Estimates for ideal, clean interfaces

[ML-predicted r²SCAN+rVV10] hexagonal Co(0001) with a hexagonal YGa2(11-20) overlayer: work of separation = 3.2 J/m²
[ML-predicted r²SCAN+rVV10] cubic TmMg(110) with an orthorhombic NiSi(011) overlayer: work of separation = 3.5 J/m²
[ML-predicted r²SCAN+rVV10] orthorhombic HfTe5(021) with a TaN(11-20) (P-6m2) overlayer: work of separation = 1.5 J/m²
[ML-predicted r²SCAN+rVV10] tetragonal ZrS(001) with an orthorhombic Ta5B6(010) overlayer: work of separation = 2.6 J/m²
[ML-predicted r²SCAN+rVV10] orthorhombic Pb3O4(100) with an orthorhombic Ca2SnO4(101) overlayer: work of separation = 1 J/m²
[ML-predicted r²SCAN+rVV10] hexagonal TiSe(10-10) with a cubic SrHg(110) overlayer: work of separation = 1 J/m²
[ML-predicted r²SCAN+rVV10] NaCl-type LuN(100) with a hexagonal MoP(10-10) overlayer (remark: this method failed a lab check: work of separation): work of separation = 1.7 J/m²
[ML-predicted r²SCAN+rVV10] Fd-3m Ge(111) on Fm-3m NaBr(100): work of separation = 0.3 J/m²
[ML-predicted r²SCAN+rVV10] β-Li3Sb(111) with an α-V3S(101) overlayer (remark: this method failed a lab check: work of separation): work of separation = 1.3 J/m²
[ML-predicted r²SCAN+rVV10] Fm-3m LaTe(100) on Pnma CaSc2O4(001) (remark: this method failed a lab check: work of separation): work of separation = 0.9 J/m²
[ML-predicted r²SCAN+rVV10] Re(0001) on Si3N4(10−10) (α-silicon nitride structure) (remark: this method failed its lab check): work of separation = 2.7 J/m²
[ML-predicted r²SCAN+rVV10] I41/amd YSi2(001) on P-4m2 InGaP2(112) [zincblende (110)] (remark: this method failed a lab check: work of separation): work of separation = 0.9 J/m²
[ML-predicted r²SCAN+rVV10] P63mc ZnS(10-10) on P21/c SrNb2O6(011): work of separation = 0.8 J/m²
[ML-predicted r²SCAN+rVV10] hexagonal K3P(10-10) with a bct In(101) overlayer (remark: this method failed a lab check: work of separation): work of separation = 0.7 J/m²
[ML-predicted r²SCAN+rVV10] tetragonal SnO2(101) with a trigonal Ge2Sb2Te5(0001) overlayer: work of separation = 0.5 J/m²
[ML-predicted r²SCAN+rVV10] Pd(111) on FeSi-type RhSi(001) (remark: this method has passed no lab check, and failed one on pairs that react): work of separation = 3.6 J/m²
[ML-predicted r²SCAN+rVV10] rhombohedral Ca2AsI(10-14) with a monoclinic ScTaO4(110) overlayer: work of separation = 0.9 J/m²
[ML-predicted r²SCAN+rVV10] Bi(0001) on C-ended WC(0001) (tungsten carbide structure) (remark: this method has passed no lab check, and failed one on pairs that react): work of separation = 1.5 J/m²
[ML-predicted r²SCAN+rVV10] monoclinic Ir4Si5(100) with a tetragonal Ti2N(110) overlayer: work of separation = 4.3 J/m²
[ML-predicted r²SCAN+rVV10] cubic antiperovskite K3AuO(100) with a fcc Cu(110) overlayer (remark: this method failed a lab check: work of separation): work of separation = 1 J/m²
[ML-predicted r²SCAN+rVV10] tetragonal FePt(101) with an antifluorite Ir2P(110) overlayer: work of separation = 3.4 J/m²
[ML-predicted r²SCAN+rVV10] tetragonal CuGaS2(110) with a cubic Fe(100) overlayer (remark: this method failed a lab check: work of separation): work of separation = 1.9 J/m²
[ML-predicted r²SCAN+rVV10] C11b TaNi2(110) with an orthorhombic Pt3Ge2(101) overlayer: work of separation = 3.4 J/m²
[ML-predicted r²SCAN+rVV10] rhombohedral NaScO2(0001) with a face-centered cubic Pd(111) overlayer (remark: this method failed a lab check: work of separation): work of separation = 0.8 J/m²
[ML-predicted r²SCAN+rVV10] rhombohedral CaMgC2O6(21-34) with a cubic YZn(110) overlayer (remark: this method failed a lab check: work of separation): work of separation = 1.1 J/m²
[ML-predicted r²SCAN+rVV10] Fd-3m ZnGa2O4(110) on F-43m AlAs(110): work of separation = 1.7 J/m²
[ML-predicted r²SCAN+rVV10] tetragonal CuGaSe2(110) with a monoclinic Ga2Se3(010) overlayer: work of separation = 1.1 J/m²
[ML-predicted r²SCAN+rVV10] antiperovskite Ti3AlC(111) with a hexagonal Ti2InN(0001) overlayer: work of separation = 5.9 J/m²
[ML-predicted r²SCAN+rVV10] cubic InSb(110) with a cubic PmPo(100) overlayer (remark: this method failed a lab check: work of separation): work of separation = 0.9 J/m²
[ML-predicted r²SCAN+rVV10] Cmcm LaRh(001) on Pnnm RuP2(010) (remark: this method failed a lab check: work of separation): work of separation = 2.5 J/m²
[ML-predicted r²SCAN+rVV10] hexagonal Ru(10-11) with a monoclinic Ni3Sn4(001) overlayer: work of separation = 3.5 J/m²
[ML-predicted r²SCAN+rVV10] cubic CdF2(111) with a cubic Si(100) overlayer: work of separation = 1.3 J/m²